CaSc2Se4 in P2/m, (111) surface by ML-r²SCAN => ionization potential 5.5 eV
monolayer PtTe2 on Au(100) by ML-r2SCAN+rVV10 => unrelaxed work of separation W_sep 1.1 J m⁻²
melt-quenched amorphous Si0.8Y0.12Ta0.08Ox by an ML model of a learned potential => density ρ 2.9 g/cm³
ZrSiTe/1L-ZrS3 contact by ML-r2SCAN+rVV10 => unrelaxed work of separation W_sep 0.3 J m⁻²